Surrogate-model predictions

According to surrogate r2SCAN+rVV10, the LaPd<sub>3</sub>(110) [Pm-3m]/CuAu(001) [P4/mmm] interface has a work per unit area to separate the interface into two free surfaces of 3.51 J m-2.

At the surrogate r2SCAN+rVV10 level, the C(0001) [P6<sub>3</sub>/mmc]/SrGd<sub>2</sub>O<sub>4</sub>(001) [Pnma] interface (remark: this method failed a lab check: work of separation) shows a work per unit area to separate the interface into two free surfaces of 0.25 J m-2.